Crystal & Space group & Method & n at 589 nm \\
\hline
sodium lithium bromide (Na4LiBr5) & R-3m, no. 166 & ML-r²SCAN+rVV10 shifted to the HSE06 gap & 1.75 \\
rubidium indium iodide (RbInI4) & R3c, no. 161 & ML-r²SCAN+rVV10 shifted to the HSE06 gap & 2.01 \\
Ga5AsSe5O & P-1, no. 2 & ML-r²SCAN+rVV10 shifted to the HSE06 gap & 2.85 \\
LaPrH2I4 & P-6m2 & ML-r²SCAN+rVV10 shifted to the HSE06 gap & 2.34 \\